# A fitted model's guesses for real and hypothetical materials

Sr2Pt6BP (space group R-3m); ML-DFT (r2SCAN); absorptive part of the interband relative permittivity at 0.5 eV: 55
Ca5YGa6 (space group Immm); ML-DFT (r2SCAN); absorptive part of the interband relative permittivity at 0.5 eV: 42.4
GeSn (space group P21212); ML-DFT (r2SCAN); absorptive part of the interband relative permittivity at 0.5 eV: 5.0
NbFe2Ni2Ir (space group C2/m); ML-DFT (r2SCAN); absorptive part of the interband relative permittivity at 0.5 eV: 74
Sc6MnPd5 (space group Immm); ML-DFT (r2SCAN); absorptive part of the interband relative permittivity at 0.5 eV: 53
Pt2ZrIn (space group I4/mmm); ML-DFT (r2SCAN); absorptive part of the interband relative permittivity at 0.5 eV: 35.4
Pa2FeAl (space group P4/mmm); ML-DFT (r2SCAN); absorptive part of the interband relative permittivity at 0.5 eV: 65
ThCo2Sb2 (space group P4/nmm); ML-DFT (r2SCAN); absorptive part of the interband relative permittivity at 0.5 eV: 32.8
BaMgZn2Bi2Pd7 (space group P4mm); ML-DFT (r2SCAN); absorptive part of the interband relative permittivity at 0.5 eV: 62
DyGa12 (space group I4/mmm); ML-DFT (r2SCAN); absorptive part of the interband relative permittivity at 0.5 eV: 207
In5Pt4V6 (space group Immm); ML-DFT (r2SCAN); absorptive part of the interband relative permittivity at 0.5 eV: 52
Zr3In2Al7 (space group R-3m); ML-DFT (r2SCAN); absorptive part of the interband relative permittivity at 0.5 eV: 72
LaFeCuGa2 (space group P4/nmm); ML-DFT (r2SCAN); absorptive part of the interband relative permittivity at 0.5 eV: 72
Cu2CaTe3 (space group P21/m); ML-r²SCAN+rVV10; absorptive part of the interband relative permittivity at 0.5 eV: 14.5
FeCu18Ge2Ru3 (space group P4/mmm); ML-DFT (r2SCAN); absorptive part of the interband relative permittivity at 0.5 eV: 95
La2NiAgZn (space group Pmm2); ML-DFT (r2SCAN); absorptive part of the interband relative permittivity at 0.5 eV: 88
CaGa4Fe2Pd3Rh (space group R-3m); ML-DFT (r2SCAN); absorptive part of the interband relative permittivity at 0.5 eV: 60
Zn3Rh2Pt (space group Cmmm); ML-DFT (r2SCAN); absorptive part of the interband relative permittivity at 0.5 eV: 32.0
CaZn6Si2 (space group P4/mmm); ML-DFT (r2SCAN); absorptive part of the interband relative permittivity at 0.5 eV: 38.4
La6YTe8 (space group Fm-3m); ML-r²SCAN+rVV10; absorptive part of the interband relative permittivity at 0.5 eV: 9.1
Ti4Zn2Te7S3 (space group P4/n); ML-r²SCAN+rVV10; absorptive part of the interband relative permittivity at 0.5 eV: 11.9
LaMg11Nb (space group C2/m); ML-DFT (r2SCAN); absorptive part of the interband relative permittivity at 0.5 eV: 89
Pd2V4W3 (space group P-3m1); ML-DFT (r2SCAN); absorptive part of the interband relative permittivity at 0.5 eV: 116
Eu2RhPdAl4 (space group Amm2); ML-DFT (r2SCAN); absorptive part of the interband relative permittivity at 0.5 eV: 75